Estimated by a model fitted to DFT

estimated HSE06 predicts that the Si_Hf–Cu_Hf complex in baddeleyite-type HfO2 has a binding energy (positive if they attract) (Cu_Hf(-3) + Si_Hf(-1) → Cu_Hf–Si_Hf(-4)) of 0.35 eV. surrogate HSE06 gives the F_i–O_Si complex in 4H-SiC a binding energy (positive if they attract) (between neutral defects) of 3.84 eV.